Estimated by a model fitted to DFT

ZrO2, interstitial Au atom, q = -1, tetragonal
functional: ML-r2SCAN
migration barrier: 1.25 eV

3C-SiC, O_Si + V_Si complex in charge state 0
functional: ML-predicted HSE06
migration barrier: 7.06 eV

HfO2 in Pca21, N on interstitial sites, q = -1, polar orthorhombic
functional: estimated r2SCAN
migration barrier: 0.86 eV